Predictions of a model fitted to DFT for real and hypothetical materials (not first-principles results).

[ML-DFT-r2SCAN] (100) Al2SrO2 surface [I41/amd, no. 141], from the bulk band edges: IP = 3.31 eV
[ML-DFT-HSE06] zirconia (ZrO2) [Pbca, no. 61], zirconium self-interstitial (Zr_i) (remark: further charges may be stable): charge-state transition level (+1/0) referenced to the VBM = 4.14 eV
[ML-DFT-r2SCAN] Al16Ni3Sc4 [P4/mmm, no. 123]: bare plasma frequency ωpl = 3.15 eV
[ML-DFT-r2SCAN] amorphous Co75B13Nb12 (remark: a learned potential made the glass): mass density ρm = 8.59 g cm⁻³
[an ML model of a dielectric-dependent hybrid + spin-orbit coupling] NaNbO3/SrTiO3 interface, (001) orientation, at the in-plane lattice constant of LaScO3 (remark: this method failed a lab check): ΔEv (first layer relative to the second layer) = -0.11 eV
[ML-r2SCAN+rVV10] bilayer TaHf (remark: this method failed a lab check): separation work = 0.400 J m-2
[ML-DFT-r2SCAN] (111) ZrLiSb surface [P4/nmm, no. 129]: vacuum work function = 3.68 eV
[ML-DFT-r2SCAN] (010) Mn2Ti6Hf surface [C2/m, no. 12]: surface energy per unit area = 2.03 J m-2
[ML-r2SCAN+rVV10] a-As0.38Sb0.19Te0.43 (remark: a learned potential made the glass): mass density ρm = 5.56 g cm⁻³
[ML-DFT-r2SCAN] Ga2Ti21Ba2 [P-4m2, no. 115]: elastic shear modulus = 28.8 GPa
[ML-DFT-r2SCAN] HfRhAs [P63mc]: formation energy = -0.99 eV per atom
[ML-r2SCAN+rVV10] Rb2CeP2S7 [C2]: electron band mass = 30 m₀
[ML-DFT-r2SCAN] WCo3N4 [Pmn21, no. 31]: formation energy = -0.12 eV per atom
[ML-r2SCAN+rVV10] AuSmSrSb [F-43m, no. 216] (remark: 4f levels left out): predicted bandgap = 0.00 eV
[ML-DFT-r2SCAN] B2S3 [I-42d]: formation energy = -0.46 eV per atom
[ML-DFT-HSE06] Al2PAs [I-42d, no. 122]: high-frequency dielectric constant ε∞ = 7.76